| compound | space group | case | functional | formation energy E_f [eV] |
|---|---|---|---|---|
| Au2Mn3Ge | No. 12 | neutral Mn vacancy (V_Mn), Mn-rich regime | ML-DFT-r2SCAN | 0.71 |
| Mn5O4 | P21/c | neutral O vacancy, O-rich | ML-DFT-r2SCAN | 4.18 |
| perovskite gadolinium scandate | - | neutral Gd vacancy (V_Gd), Gd-rich regime | ML-DFT-r2SCAN | 13.14 |
| Ir2Sc2O7 | No. 227 | neutral O vacancy (V_O), O-rich regime | ML-DFT-r2SCAN | 3.30 |
| ScTa2O6 | C2/m | neutral O vacancy, O-rich | ML-DFT-r2SCAN | 6.03 |
| Pt3PdCo2 | No. 185 | neutral Pt vacancy (V_Pt), Pt-rich regime | ML-DFT-r2SCAN | 1.52 |
| PdBaF4 | No. 36 | neutral Pd vacancy (V_Pd), Pd-rich regime | ML-r²SCAN+rVV10 | 2.02 |
| La6Hg11O3 | No. 140 | neutral Hg vacancy (V_Hg), Hg-rich regime | ML-DFT-r2SCAN | 0.60 |
| Al2Zr2C3 | No. 12 | neutral C vacancy (V_C), C-rich regime | ML-DFT-r2SCAN | 1.92 |
| Li2ZrWN4 | Pmn21 | neutral N vacancy, N-rich | ML-DFT-PBEsol | 3.50 |
| IrV3 | No. 223 | neutral vanadium vacancy (Vac_V), V-rich regime | ML-DFT-r2SCAN | 3.46 |
| Ti7O11N2 | No. 1 | neutral O vacancy (V_O), O-rich regime | ML-DFT-r2SCAN | 4.99 |
| Ba3RaCr12Te30O10 | P1 | neutral O vacancy, O-rich | ML-DFT-r2SCAN | 3.69 |
| strontium tetraborate | No. 62 | neutral Sr vacancy (V_Sr), Sr-rich regime | ML-DFT-r2SCAN | 11.46 |
| Pd3Sb2Ge | No. 36 | neutral Sb vacancy (V_Sb), Sb-rich regime | ML-DFT-r2SCAN | 1.29 |
| Na3SiTe3 | No. 2 | neutral Te vacancy (V_Te), Te-rich regime | ML-r²SCAN+rVV10 | 1.92 |
| Pd7As | No. 225 | neutral Pd vacancy (V_Pd), Pd-rich regime | ML-DFT-r2SCAN | 0.64 |
| Y2InS | R-3m | neutral In vacancy, In-rich | ML-r²SCAN+rVV10 | 2.18 |
| Ta3Al3N | Fd-3m | neutral N vacancy, N-rich | ML-DFT-r2SCAN | 2.40 |
| Ca3AlC | Pm-3m | neutral Al vacancy, Al-rich | ML-r²SCAN+rVV10 | 0.91 |
| MoB | I41/amd | neutral Mo vacancy, Mo-rich | ML-DFT-r2SCAN | 2.49 |
| MgNaSCl | No. 62 | neutral Cl vacancy (V_Cl), Cl-rich regime | ML-r²SCAN+rVV10 | 4.84 |
| Ir5CrMg2B2 | No. 127 | neutral Mg vacancy (V_Mg), Mg-rich regime | ML-DFT-r2SCAN | 3.17 |
| Ba3SiO | No. 62 | neutral Si vacancy (V_Si), Si-rich regime | ML-r²SCAN+rVV10 | 2.28 |